{"compound": "crystalline Nb3NC4 in contact with ZrO2, with 2 interfacial O atoms per nm²", "method": "ML-r2SCAN", "remark": "a learned potential made the glass", "rigid work of separation [J m-2]": 3.52}
{"compound": "MnVO4", "space_group": "C2/m", "system": "(010) surface, from the bulk band edges", "method": "ML-r²SCAN+U", "ionization potential (IP) [eV]": 6.33}
{"compound": "calcium metaphosphate(10-14)", "space_group": "P63/mcm, no. 193", "method": "ML-r2SCAN", "ionization potential (IP) [eV]": 7.53}
{"compound": "a-In5Se74Te21", "method": "ML-r²SCAN with HSE06's shift", "remark": "a learned potential made the glass; this method failed a lab check", "estimated Eg (Tauc) [eV]": 0.96}
{"compound": "Sr4Ni3Bi8", "space_group": "P-4m2, no. 115", "method": "ML-r²SCAN+rVV10", "estimated band gap [eV]": 0.00}
{"compound": "RbLi2Mg2F7", "space_group": "I4/mmm", "method": "ML-r2SCAN", "isotopically pure average lattice thermal conductivity at room temperature (r2SCAN, BTE) [W m⁻¹ K⁻¹]": 3.7}
{"compound": "HfNb2C3", "space_group": "R-3m", "method": "ML-r²SCAN, quasi-harmonic to first order", "mean linear thermal expansion coefficient at room temperature from r2SCAN [10⁻⁶/K]": 6.1}
{"compound": "Zr3InFe3O12", "space_group": "Amm2, no. 38", "system": "neutral indium vacancy, indium chemical potential at its upper limit", "method": "ML-r2SCAN", "formation energy [eV]": 7.07}